Estimates for ideal, clean interfaces

AlInP2(001) [zincblende (100)]/MgAl2O4(100) by ML-predicted r2SCAN+rVV10 → interface separation energy 1.57 J/m²
P6422 TaSi2(10-10) on P213 ZrOS(110) by ML-predicted r2SCAN+rVV10 (remark: this method failed a lab check: work of separation) → interface separation energy 1.66 J/m²
YIr2(111)/HgCdTe2(100) [zincblende (110)] by ML-predicted r2SCAN+rVV10 (remark: this method failed a lab check: work of separation) → interface separation energy 2.2 J/m²
Au(110)/GaSb(110) by ML-predicted r2SCAN+rVV10 (remark: this method failed a lab check: work of separation) → interface separation energy 1.5 J/m²
Pb(100)/Nb3Te4(10-10) by ML-predicted r2SCAN+rVV10 → interface separation energy 1.03 J/m²
LaGa2(10-11)/DyCl3(010) by ML-predicted r2SCAN+rVV10 (remark: this method failed a lab check: work of separation) → interface separation energy 0.6 J/m²
I4/mmm In(001) on Pmmn RuB2(100) by ML-predicted r2SCAN+rVV10 → interface separation energy 2.01 J/m²
P63/mmc Zn(0001) on P4/mmm FePt(101) by ML-predicted r2SCAN+rVV10 → interface separation energy 3.33 J/m²